A fitted model's guesses for real and hypothetical materials (not first-principles results).

Calculations on SeTi$_{3}$ in Cmcm with ML-PBEsol yield a shear modulus of 67 GPa.